Please note that all values here are machine-learned estimates of the indicated method's results, not actual calculations or measurements. Some random noise has been added.

The ML-estimated HSE06 pairwise binding energy for a complex of Br occupying one Ge site and the Na_Ge substitutional defect at nearest-neighbour separation in SiGe, ordered as zinc blende (the real alloy is random) (remark: all defects neutral) is 3.01 eV.
Turning to an interstitial Mn atom adjacent to a substitutional Ru atom in Ge (Fd-3m), the ML-estimated HSE06 pair binding energy (neutral charge states, negative if unbound) amounts to about 1.7 eV.
The value we adopt for the ML-estimated HSE06 neutral-state binding energy of Ge containing Ru substituting for Ge and N on the Ge sublattice as nearest neighbours is about 1.6 eV.
In ML-estimated HSE06, the incremental binding energy (separate cluster and interstitial minus the combined complex, all neutral) associated with a vacancy with two Mg on neighbouring lattice sites in silicon after capturing an interstitial Co atom is about 2.4 eV.
Based on ML-estimated HSE06, the incremental binding energy (separate cluster and interstitial minus the combined complex, all neutral) for the vacancy-centred AlV cluster in Si (Fd-3m) with the N_i defect attached is estimated at 4.2 eV.
This section concerns interstitial Co in the first coordination shell of interstitial Pd in SiGe, ordered as zinc blende (the real alloy is random), whose binding energy (neutral pair relative to its separate neutral parts, positive if bound) in ML-estimated HSE06 is 1.2 eV.
The ML-estimated HSE06 functional places the binding energy (neutral pair relative to its separate neutral parts, positive if bound) for the first-neighbour pair formed by Zn occupying one Ge site and one P atom in place of a host Ge atom in germanium at 0.9 eV.
Based on ML-estimated HSE06, the neutral-pair binding energy for the Pt_i defect next to Ta on the Ge sublattice in SiGe, ordered as zinc blende (the real alloy is random) is estimated at 2.7 eV.
